Q: What does ML-hybrid DFT (HSE06) give for tetragonal RbBa$_2$Cr$_2$I$_{11}$ (I4/mmm, tetragonal)?
A: The predicted energy gap is 1.2 eV.

Q: What does ML-hybrid DFT (HSE06) give for monoclinic Sr$_4$SiSe$_6$ (Cc, monoclinic)?
A: The predicted energy gap is 3.0 eV.

Q: What does ML-hybrid DFT (HSE06) give for monoclinic Sr$_6$Ca$_2$Co$_3$Cu$_5$O$_{24}$ (P2, monoclinic)?
A: The predicted energy gap is 0.0 eV.

Task: estimate the ML-hybrid DFT (HSE06) result for tetragonal Ga$_2$SnS (P$\bar{4}$m2, tetragonal).
Answer: predicted energy gap 0.1 eV

Q: What does ML-GW (G0W0@HSE06) give for monoclinic La$_3$Ta$_3$N$_8$ (Pc, monoclinic)?
A: The predicted energy gap is 1.5 eV.

Task: estimate the ML-hybrid DFT (HSE06) result for hexagonal KAl(C$_2$F$_4$)$_2$·2H$_2$O (P6$_2$22, hexagonal).
Answer: predicted energy gap 7.2 eV

Task: estimate the ML-hybrid DFT (HSE06) result for cubic MgCdSe$_2$ (F$\bar{4}$3m, cubic).
Answer: predicted energy gap 2.4 eV

Q: What does ML-hybrid DFT (HSE06) give for triclinic OSe$_2$Br$_6$ (P$\bar{1}$, triclinic)?
A: The predicted energy gap is 2.6 eV.